formula  symmetry  case  theory  lattice thermal conductivity in 100 nm grains [W/(m K)]
RbYVBr6  P-31c, No. 163  temperature: 300 K  ML-r2SCAN+U+rVV10  0.57
KCeP4O12  R3, No. 146  temperature: 300 K  ML-r2SCAN+U  0.99
In3PrN4  Cm, No. 8  temperature: 300 K  ML-DFT (r2SCAN)  12.1
ordered Mg0.5Cd0.5ICl  I41/amd, No. 141  temperature: 300 K  ML-DFT (r2SCAN)  0.77
Al2MgCl8  C2/c  at 300 K  ML-r2SCAN+U+rVV10  0.75
Zn4Sb2Te  I-42d  at 300 K  ML-r2SCAN+rVV10  1.15
Ti2WO6  Pmn21, No. 31  temperature: 300 K  ML-r2SCAN+U  5.4
KHf2Br9  P2/c, No. 13  temperature: 300 K  ML-r2SCAN+rVV10  0.330
Mg5CdCu2SnSe4O6  P1, No. 1  temperature: 300 K  ML-r2SCAN+U  1.83
ordered Al0.75In0.25As0.875P0.125  P-1, No. 2  temperature: 300 K  ML-r2SCAN+rVV10  6.8
SrAlGa3O7  Cmme, No. 67  temperature: 300 K  ML-DFT (r2SCAN)  2.15
LiGeYO4  I-4  at 300 K  ML-DFT (r2SCAN)  5.1